Properties predicted by machine learning for materials that may not exist (not simulated directly).

formula; space group; system; method; remark; VBM depth below vacuum [eV]
monoclinic Sb₂AsS₂(10-1) surface; C2/m; from the bulk band edges; ML-HSE06; -; 4.81
ZnO; P63mc; (10-10) surface, from the bulk band edges; ML-HSE06; -; 6.98
hexagonal neodymium heptatantalate(0001) surface; P-6c2; from the bulk band edges; ML-HSE06; 4f levels left out; 9.56
rhombohedral SrNi₂V₂O₈(01-12) surface; R-3; from the bulk band edges; ML-HSE06; -; 7.83
triclinic Ca₆Ga₆Si₂SnS₁₄O₇(001) surface; P-1; from the bulk band edges; ML-HSE06; -; 6.81
TaO2Cl; Cmcm; (001) surface, from the bulk band edges; ML-r2SCAN+U; -; 8.46
triclinic barium oxalate(011) surface; P-1; from the bulk band edges; ML-HSE06; -; 7.33
trigonal ordered Cs₀.₅K₀.₅ZnSb(10-12) surface; P-3m1; from the bulk band edges; ML-HSE06; -; 3.75
monoclinic bismuth(III) sulfate(010) surface; C2/c; from the bulk band edges; ML-HSE06; -; 9.19
orthorhombic silver bismuth sulfide(015) surface; Pnma; from the bulk band edges; ML-r2SCAN+rVV10; -; 5.48
triclinic FeAlLiNaSi₄O₁₂(10-2) surface; P-1; from the bulk band edges; ML-r2SCAN+U; -; 7.48
orthorhombic VPaO₅(100) surface; Pnma; from the bulk band edges; ML-r²SCAN; -; 8.49
Tl2TiCl4F2; C2/m; (001) surface, from the bulk band edges; ML-HSE06; -; 7.48
rhombohedral NiGeO₃(0001) surface; R-3; from the bulk band edges; ML-HSE06; -; 6.36
monoclinic HgRb₄S₃(33-1) surface; Cc; from the bulk band edges; ML-r2SCAN+rVV10; -; 3.36
triclinic BiGd₃Te₇(100) surface; P-1; from the bulk band edges; ML-HSE06; -; 5.09
tetragonal Np₂Tl₃O₇(1112) surface; I4/mmm; from the bulk band edges; ML-HSE06; -; 5.48
triclinic C₃₀H₄₀S₂(-121) surface; P-1; from the bulk band edges; ML-HSE06; -; 5.19
ZrOTe; P4/nmm; (100) surface, from the bulk band edges; ML-r²SCAN; -; 4.62
orthorhombic barium orthotitanate(111) surface; Pnma; from the bulk band edges; ML-HSE06; -; 5.48
orthorhombic Y₂BaO₆(110) surface; Pbcn; from the bulk band edges; ML-HSE06; -; 5.30
SrAsTe; Pnma; (101) surface, from the bulk band edges; ML-HSE06; -; 4.33
triclinic C₁₀H₁₂N₂O(010) surface; P-1; from the bulk band edges; ML-HSE06; -; 5.51
monoclinic RhNiCa₂O₆(001) surface; C2/m; from the bulk band edges; ML-r²SCAN; -; 4.77